# Predictions of a model fitted to DFT for possibly hypothetical materials (not first-principles results)

We ran ML-r²SCAN on crystalline MoTiC2/a-ZrO2 (remark: a learned potential made the glass; this method failed a lab check) and found that its effective work function is 4.19 eV.

We ran ML-r²SCAN on the (111) surface of cubic RhGe2 in Fm-3m, no. 225 and found that its work function is 4.74 eV.

When the (10-1) surface of monoclinic BiNb3O9 in P21/m, no. 11 (from the bulk band edges) is calculated with ML-HSE, the ionization energy is 7.10 eV.

We ran ML-r2SCAN+rVV10 with HSE06 band edges on La(001) on GeO2(101) (rutile structure) and found that its electron barrier is 0.30 eV.

When the interface of CdS1−xTex (x = 0.75) with HgxMg1−xS (x = 0.5625), coherently strained to (001)-oriented ZnTe is calculated with ML-HSE06 + spin-orbit coupling (remark: this method failed a lab check), the electron barrier from the first layer into the second is -0.47 eV.

We ran ML-r2SCAN+rVV10 on 2L-ZrTiS4 (remark: this method failed a lab check) and found that its work of separation is 0.296 J/m².

When monoclinic InTiMoO6 in P21, no. 4 is calculated with ML-r2SCAN+U, the estimated band gap is 1.36 eV.

When CuTe/ZnO(000-1) is calculated with ML-r2SCAN with HSE06 band edges (remark: this method failed a lab check), the electron barrier is 1.35 eV.